Approximate values from a learned model

When the F_O defect in O2 Po1 (space group #225) (in the growth regime where the defect forms most readily) is calculated with ML-r2SCAN with HSE06 band edges (remark: further charges may be stable), the defect formation enthalpy with the Fermi energy at midgap is -0.56 eV.
We ran ML-r2SCAN and HSE06 on Mg3Si3Au2F23 (space group P-1) and found that its static dielectric constant is 4.87.
We ran ML-DFT (r2SCAN) on W85Ti11N4 glass (at.%) (remark: a learned potential made the glass; the modulus is about 15% above a fully relaxed glass's) and found that its Young's modulus of elasticity is 216 GPa.
When Bi1 Hf2 Na1 Ni2 Sb2 (space group #156) is calculated with ML-DFT (r2SCAN), the shear modulus G is 39.9 GPa.
When the Au_Si defect in As1 P1 Si1 Zn1 (space group #9) (in the growth regime where the defect forms most readily) is calculated with ML-r2SCAN with HSE06 band edges (remark: further charges may be stable), the defect formation enthalpy with the Fermi energy at midgap is 1.91 eV.
When Al3PTe3 (space group Cm) is calculated with ML-r2SCAN+rVV10, the shear modulus G is 27.0 GPa.
When the (311) surface of Cs2TiO3 (space group Cmcm) is calculated with ML-DFT (r2SCAN), the E_surf is 0.39 J/m².
When the (001) surface of TiP2 (space group P4/nmm) is calculated with ML-RPBE, the O adsorption energy (RPBE) is 0.21 eV.
When Mg4TaInCu6O12 (space group P63/mcm) is calculated with ML-DFT (r2SCAN), the effective hole mass is 6.3 m_0.
When AlGaP (Al content 56.25%)/Zn0.4375Cd0.3125Mg0.25S0.1875Se0.8125 on GaAs(001) is calculated with ML-HSE06 + SOC (remark: this method failed a lab check), the valence band step from Zn0.4375Cd0.3125Mg0.25S0.1875Se0.8125 to Al0.5625Ga0.4375P is 0.51 eV.
When the neutral V_Ge defect in Ge1 Se3 Si2 Y6 (space group #12) (under germanium-rich conditions) is calculated with ML-DFT (r2SCAN), the E_form is 2.38 eV.
We ran ML-DFT (r2SCAN) on C3 Hf2 Ti1 (space group #62) and found that its E_form is -1.02 eV/atom.
We ran ML-DFT (r2SCAN) on the NbNi3–Si(111) interface, with segregated Ga and found that its specific interfacial energy is 0.04 J/m².
We ran ML-DFT (r2SCAN) on Au4 Pd3 Zn2 (space group #167) and found that its estimated VBM–CBM gap is 0.00 eV.
We ran ML-hybrid DFT (HSE06) on Hg1 Na2 Se2 (space group #12) and found that its estimated VBM–CBM gap is 2.54 eV.
When a BaMoO3(110) contact on Rb2S3(110) is calculated with ML-r2SCAN+rVV10 with HSE06 band edges (remark: this method failed a lab check), the electron barrier height is 1.03 eV.
We ran ML-r2SCAN+U on the neutral V_Ba defect in Ba4 O5 (space group #87) (under barium-rich conditions) and found that its E_form is 6.68 eV.
When N4 Os1 Tc7 (space group #194) is calculated with ML-DFT (PBEsol), the incompressibility is 366 GPa.
We ran ML-DFT (r2SCAN) on Mg2Fe2OTe3 (space group Cmcm) and found that its shear modulus G is 21.4 GPa.
When Cu1 Hf3 Mo2 N3 (space group #166) is calculated with ML-DFT (r2SCAN), the shear modulus G is 118 GPa.
When the neutral V_Sn defect in Fe4 Sn13 (space group #12) (under tin-rich conditions) is calculated with ML-DFT (r2SCAN), the E_form is 0.45 eV.
When C6 Hf1 Ta5 (space group #12) is calculated with ML-DFT (r2SCAN), the shear modulus G is 231 GPa.
When Mn3Sb4 (space group C2/m) is calculated with ML-DFT (r2SCAN), the estimated VBM–CBM gap is 0.00 eV.
We ran ML-r2SCAN+rVV10 on O6 Sn2 Te1(20-1) (space group #12) and found that its E_surf is 0.67 J/m².